Surrogate-model predictions

- Cmcm TaB(010) on Pm-3m SrHg(110): surrogate r²SCAN+rVV10 work of interfacial separation 2.41 J/m²
- cubic GeTe(110) on a cubic AlAs(110) substrate: surrogate r²SCAN+rVV10 work of interfacial separation 0.85 J/m²
- P63/mmc MnBi(10-10) on P-62m Pd2Si(11-21): surrogate r²SCAN+rVV10 work of interfacial separation 1.68 J/m²
- α-Al(100) on a cubic LaZn(111) substrate: surrogate r²SCAN+rVV10 work of interfacial separation 2.19 J/m²
- hexagonal TaB₂(10-11) on a cubic PdCu₃(111) substrate: surrogate r²SCAN+rVV10 work of interfacial separation 3.09 J/m²
- orthorhombic CsS(010) on a hexagonal MoSe₂(0001) substrate: surrogate r²SCAN+rVV10 work of interfacial separation 0.25 J/m²
- Pm-3m SrTl(110) on P-3m1 Pr2O2Se(0001): surrogate r²SCAN+rVV10 (remark: this method failed a lab check: work of separation) work of interfacial separation 0.82 J/m²
- hexagonal TaSi₂(10-10) on a rutile-type IrO₂(110) substrate: surrogate r²SCAN+rVV10 work of interfacial separation 3.87 J/m²